| Crystal | Symmetry | Case | Functional | Result |
|---|---|---|---|---|
| ZrTiBC | Cmcm | - | ML-r²SCAN | magnetic moment 0.000 μB per atom |
| Co6MgGe5 | Cmmm | - | ML-r²SCAN | spin polarisation at Fermi level 33 % |
| HfSn5 | C2/m | - | ML-r²SCAN | formation energy with spin-orbit coupling 0.00 eV/atom |
| La2PdCuGa4 | P31m | (11-23) surface | ML-r²SCAN | tensile surface stress averaged over directions 0.90 N/m |